Estimates, from a fitted model

# ML-estimated band-gap energy [eV]; ML-estimated indentation hardness [GPa]
Rb$_{2}$MgMn$_{3}$Pb$_{3}$Se$_{11}$ = 0.97 1.23
CrP$_{2}$S$_{8}$SbTl$_{2}$ = 1.57 1.18
Ge$_{2}$Al$_{2}$Te$_{2}$Se$_{3}$ = 1.58 1.90
In$_{2}$Sc(NbO$_{4}$)$_{3}$ = 4.21 8.3
Cs$_{3}$AsW$_{3}$O$_{13}$ = 3.47 3.82
Fe2BAs3O12 = 3.07 7.2
monoclinic Cu$_{4}$V$_{9}$O$_{17}$ (C2, No. 5) = 0.73 8.6
NaLaIn2Se5 = 1.88 1.96